Estimated by a model fitted to DFT

rhombohedral LiTaO3, W atom at an interstitial site with charge 0
functional: estimated r2SCAN
migration enthalpy: 1.57 eV

crystalline InGaZnO4, with Ga and Zn ordered in rows, Si at a site normally held by In next to an interstitial H atom
functional: ML-predicted HSE06
binding energy (attraction positive) for Si_In(+1) + H_i(+1) → Si_In–H_i(+2): 0.15 eV

3C-SiC (space group F-43m), vanadium (V, which isn't a vacancy) on Si's site next to interstitial H
functional: estimated HSE
remark: shallow levels aren't counted
acceptor ionization energy (0/1-): 2.21 eV

GaAs (space group F-43m), Nb substituting Ga and migrating via a Ga vacancy with charge -1, zinc-blende
functional: estimated r2SCAN
migration barrier: 2.03 eV

bixbyite In2O3, H interstitial paired with an extra Cu atom between lattice sites at nearest-neighbour distance
functional: ML-HSE06
complex binding energy, Cu_i(+1) + H_i(+1) → Cu_i–H_i(+2): -0.11 eV

silicon, Pd at a Si site beside substitutional Au on the Si sublattice
functional: surrogate HSE06
binding energy (positive if they attract) (Au_Si(-1) + Pd_Si(-1) → Au_Si–Pd_Si(-2)): 1.37 eV

hafnon, HfSiO4, complex of a single Ti atom replacing Hf and Mg on the Hf sublattice at nearest-neighbour separation
functional: estimated HSE06
binding energy of the pair in charge state +1: 0.19 eV

monoclinic HfO2 (space group P21/c), one B atom in place of a host Hf atom adjacent to Sr on the Hf sublattice
functional: ML-HSE06
binding energy (positive if they attract) (B_Hf(-1) + Sr_Hf(0) → B_Hf–Sr_Hf(-1)): 2.15 eV

β-Ga2O3, C_O-V_Ga pair
functional: ML-estimated HSE06
pair binding energy for a Fermi level at mid-gap: 6.86 eV

w-AlN, C on Al's site next to Ca on Al's site
functional: ML-predicted HSE06
remark: shallow levels aren't counted
thermodynamic +2/+1 level above the valence band: 0.24 eV

α-Al2O3, Be_Al-Y_Al pair
functional: ML-predicted HSE06
pair binding energy at total charge +2: 0.62 eV

wurtzite GaN (space group P63mc), nearest-neighbor pair of a Te_N substitution and a Ca_Ga substitution
functional: estimated HSE06
neutral-state association energy: 3.29 eV

2H-WS2 (space group P63/mmc), P on W's site next to a vacancy of W
functional: estimated HSE06
binding energy for all-neutral constituents: 0.56 eV

ZrO2 (space group P21/c), 0 state of the S interstitial, monoclinic
functional: ML-estimated HSE06
energy barrier for diffusion (excluding formation): 1.78 eV

zinc-blende InP, Re(i) in the +1 charge state
functional: ML-estimated r2SCAN
activation energy for migration: 1.02 eV

beta-Si3N4 (space group P63/m), Be at a Si site paired with C replacing a Si atom
functional: ML-predicted HSE06
binding energy (positive if they attract) (Be_Si(0) + C_Si(+1) → Be_Si–C_Si(+1)): 1.35 eV

GaSb (space group F-43m), +2 state of Cd atom at an interstitial site, zinc-blende
functional: estimated HSE06
long-range migration barrier: 0.61 eV

anatase TiO2 (space group I41/amd), 1NN complex of interstitial Cu with an extra F atom between lattice sites
functional: ML-HSE06
binding energy for E_F pinned at the host's own trapped hole's level: 0.03 eV

orthorhombic Si2N2O, Sr substituting for Si next to the Ca_Si substitutional defect
functional: ML-HSE06
remark: shallow levels aren't counted
-2/-3 charge-state transition energy above the VBM: 3.36 eV

alpha-quartz SiO2 (space group P3221), vacancy of O next to interstitial Cu
functional: ML-HSE06
remark: shallow levels aren't counted
thermodynamic charge transition level (0/-1) from the valence band: 6.13 eV

diamond (C), Be substituting for C immediately neighbouring the Be_C substitutional defect
functional: ML-HSE06
complex binding energy with E_F at mid-gap: 0.98 eV

h-BN (space group P63/mmc), Nb-on-B substitution next to the N monovacancy
functional: ML-HSE06
complex binding energy for total charge +2: 1.92 eV

ZrN (space group Fm-3m), Ag_N + V_N complex, rock-salt
functional: ML-predicted r2SCAN
migration barrier: 4 eV

zinc-blende SiGe (space group F-43m), Mn on Si's site next to interstitial K, an ordered alloy
functional: ML-HSE06
pair binding energy for a Fermi level at the valence band's top: 0.19 eV

HfZrO4, +3 state of diffusing As interstitials, ordered ferroelectric
functional: ML-r2SCAN
migration barrier: 1.98 eV

bixbyite Sc2O3, substitutional Ca on the Sc sublattice paired with a Nb atom occupying a Sc site
functional: ML-estimated HSE06
remark: shallow levels aren't counted
+1/0 thermodynamic level (from VBM): 4.01 eV

MgO (space group Fm-3m), Na in interstitial configuration with charge +1, rock-salt
functional: surrogate r2SCAN
migration barrier: 1.29 eV

cubic CaF2, complex of the Si-on-Ca substitution and Ga occupying one Ca site at nearest-neighbour separation
functional: ML-estimated HSE06
pair binding energy (Ga_Ca(-1) + Si_Ca(-2) → Ga_Ca–Si_Ca(-3)): 0.97 eV

TiSi2 (space group Fddd), bromine migration by the vacancy mechanism, C54, on Si's site, paired with a vacancy of Si
functional: ML-predicted r2SCAN
migration barrier: 1.04 eV

GeO2 (space group P3121), migration of interstitial B, α-quartz, charge +1
functional: estimated r2SCAN
migration barrier: 1.76 eV

zircon-type ZrSiO4, Nb_Si-Zn_Zr pair
functional: ML-predicted HSE06
remark: shallow levels aren't counted
+1/0 level relative to the VBM: 0.65 eV

Ti (space group P63/mmc), vacancy-assisted Li on Ti sites (with V_Ti), hcp
functional: ML-estimated r2SCAN
long-range migration barrier: 0.77 eV